ML-DFT (r2SCAN) predicts that cubic Dy4InGa3O12 (Ia-3) has a high-frequency dielectric constant of 4.02.
ML-DFT (r2SCAN) predicts that amorphous Si0.44Sc0.45Al0.11Ox (remark: a learned potential made the glass) has a formation energy of -3.26 eV atom⁻¹.
ML-DFT (r2SCAN) predicts that cubic RhPtGa2 (Fm-3m) has an intrinsic resistivity at 300 K of 26.1 μΩ·cm.
an ML model of a dielectric-dependent hybrid + spin-orbit coupling gives the interface of β-AlGaO3 with β-(AlxGa1−x)2O3 (x = 0.75) grown on β-Al0.5In0.5GaO3(001) (remark: this method failed a lab check) a band offset CBM(β-Al1.5Ga0.5O3) − CBM(β-AlGaO3) of 0.35 eV.
ML-r2SCAN with HSE06 band edges predicts that interstitial As in Ga27As26P (P1) (remark: further charges may be stable) has a donor level (+/0) above Ev of 0.43 eV.
ML-hybrid DFT (HSE06) predicts that triclinic CsPH (P1) has an estimated bandgap of 2.60 eV.
ML-DFT (r2SCAN) predicts that amorphous Al0.5Mg0.35Si0.08Ti0.07Ox (remark: a learned potential made the glass) has an estimated energy gap including band tails of 3.44 eV.
ML-r2SCAN+rVV10 gives amorphous Bi0.52Si0.48Ox (remark: a learned potential made the glass) a mass per unit volume of 6.04 g/cm3.
ML-r2SCAN with hybrid band edges gives amorphous Ta0.6Ba0.4O1.9 on 4H-SiC (remark: a learned potential made the glass; this method failed a lab check) a conduction band offset (barrier for electrons) of 0.43 eV.
ML-r2SCAN+rVV10 gives the (100) facet of tetragonal La3Ga4Cl (I4/mcm) an electron work function of 3.28 eV.
ML-DFT (r2SCAN) predicts that the (10-11) facet of rhombohedral SnGe2PtRh9 (R-3) has a surface formation energy of 1.91 J/m^2.
ML-r2SCAN+rVV10 predicts that amorphous In61Ga13Se19Te7 (remark: a learned potential made the glass) has a formation energy of -0.17 eV atom⁻¹.
ML-DFT (r2SCAN) predicts that rhombohedral Y3Mg4Zn6Ag8 (R3) has a K0 of 75 GPa.
ML-r2SCAN+rVV10 gives hexagonal Nd3CuSnS7 (P63) an average lattice thermal conductivity κL at 300 K without isotope scattering (Boltzmann transport equation, r2SCAN) of 1.72 W/(m·K).
ML-DFT (r2SCAN) gives tetragonal K2Pd4U6S17 (P4/mnc) a hole effective mass mh* of 3.9 m_e.
ML-DFT (r2SCAN) gives orthorhombic Ca3Zn13O16 (Pmm2) (temperature: 300) an average lattice thermal conductivity κL at 300 K without isotope scattering (Boltzmann transport equation, r2SCAN) of 9.0 W/(m·K).